A fitted model's guesses for materials that may not exist:

[ML-DFT (r2SCAN)] barium aluminum niobate (space group R3): high-frequency dielectric constant ε_∞ = 4.36
[ML-hybrid DFT (HSE06)] Zn₃CoAl₈O₁₆ (space group P4̄m2): high-frequency dielectric constant ε_∞ = 3.19
[ML-DFT (r2SCAN)] Sn₅TeS₄ (space group Ama2): high-frequency dielectric constant ε_∞ = 16.4
[ML-DFT (r2SCAN)] neodymium gallate (space group Cc): r2SCAN electronic dielectric constant = 3.93
[ML-r2SCAN+U and HSE06] Zn2AlU3O8 (space group R-3m): high-frequency dielectric constant ε_∞ = 5.25
[ML-hybrid DFT (HSE06)] Mg₂ZnO₃ (space group Fddd): high-frequency dielectric constant ε_∞ = 3.38
[ML-r2SCANh] ZnSc₂S₄ (space group I4̄): high-frequency dielectric constant ε_∞ = 5.33
[ML-B3LYP] Er7Ag8GaO16 (space group Cm): high-frequency dielectric constant ε_∞ = 4.24
[ML-DFT (r2SCAN)] Tm₂BiAuV₄O₁₆ (space group P4̄m2): r2SCAN electronic dielectric constant = 5.23
[ML-r2SCAN and r2SCAN+rVV10] CsTbTe2 (space group R-3m): high-frequency dielectric constant ε_∞ = 5.91
[ML-DFT (r2SCAN)] C₄H₁₂AlLi (space group P2₁/c): r2SCAN electronic dielectric constant = 2.36
[ML-r2SCANh] MnTiN2 (space group Pna21): high-frequency dielectric constant ε_∞ = 7.83
[ML-r2SCAN+U and HSE06] Ba₅Ca₃S₈ (space group R3̄m): high-frequency dielectric constant ε_∞ = 4.38
[ML-DFT (r2SCAN)] Ba3Si2Sb2S11 (space group P1): r2SCAN electronic dielectric constant = 5.30
[ML-DFT (r2SCAN)] BaTa₂Se₆ (space group P3̄1m): r2SCAN electronic dielectric constant = 9.1
[ML-PBEsol+U] Mn₅SnO₁₂ (space group C2/m): high-frequency dielectric constant ε_∞ = 7.02
[ML-HSE06, on the structure from r2SCAN] ScAl₃N₄ (space group Cm): ion-clamped dielectric constant from the HSE06 hybrid functional = 4.60
[ML-hybrid DFT (HSE06)] Y₂Cu₂O₅ (space group C2/m): high-frequency dielectric constant ε_∞ = 4.64
[ML-hybrid DFT (HSE06)] CsHoO₂ (space group R3̄m): high-frequency dielectric constant ε_∞ = 3.64
[ML-r2SCAN+rVV10 and HSE06] Bi₂BeB₂O₇ (space group P4̄2₁m): high-frequency dielectric constant ε_∞ = 4.40
[ML-DFT (r2SCAN)] Sr₄Mg₃P₂Ir₂RuO₁₇ (space group Pc): high-frequency dielectric constant ε_∞ = 4.17
[ML-DFT (r2SCAN)] strontium iodide (space group P3̄m1): r2SCAN electronic dielectric constant = 3.32
[ML-B3LYP] gallium phosphate (space group P3₁12): high-frequency dielectric constant ε_∞ = 2.45
[ML-DFT (r2SCAN)] AlCd6GaBi2O12 (space group P-1): high-frequency dielectric constant ε_∞ = 4.91